Estimated by a model fitted to DFT

{"formula": "4H-SiC", "case": "complex of Ti occupying one Si site and substitutional S on the Si site at nearest-neighbour separation", "xc": "ML-estimated HSE06", "remark": "shallow levels aren't counted", "ε(+2/+1) − E_V [eV]": 1.74}
{"formula": "monoclinic HfO2", "case": "Co_i-K_i complex", "xc": "ML-predicted HSE06", "remark": "shallow levels aren't counted", "ε(+1/0) referenced to the valence band edge [eV]": 4.75}